Estimated by a model fitted to DFT

formula	method	remark	W_sep [J m⁻²]
P4/mmm MnIr(112) on Pm-3n V3Ge(110)	surrogate r²SCAN+rVV10	-	5.6
W2B(101) [I4/mcm]/InAs(110) [F-43m] interface	surrogate r²SCAN+rVV10	this method failed a lab check: work of separation	2.3